Machine-learning estimates, not calculations

The P_O-W_Ga complex in InGaZnO4 (P2/m) (an ordered alloy) was studied in ML-HSE06, where its binding energy of the complex formed via P_O(-1) + W_Ga(+2) → P_O–W_Ga(+1) equals 1.37 eV.
Within ML-estimated HSE06, Ba on W's site next to Mo on W's site in bulk 2H-WSe2 is found to have a binding energy of the -3 complex of -0.09 eV.
One Cr atom in an interstitial position and Zr substituting for Si on neighbouring sites in β-Si3N4 was studied in ML-predicted HSE06, where its binding energy (positive if they attract) (Zr_Si(-1) + Cr_i(-1) → Zr_Si–Cr_i(-2)) equals 1.23 eV.
One Mo atom in place of a host Al atom immediately neighbouring the Be_Al substitutional defect in alpha-Al2O3 (R-3c) was studied in estimated HSE06, where its binding energy of the +2 complex equals 1.75 eV.